Estimated by a model fitted to DFT

- SiC (space group P63mc), Y–vacancy pair moving on the Si sublattice, 4H, net charge 0: ML-r2SCAN meta-GGA migration barrier 4.93 eV
- Al2O3 (space group C2/m), Mn migration by the interstitial mechanism, θ-phase, charge +4: ML-HSE06 hybrid DFT migration barrier 1.66 eV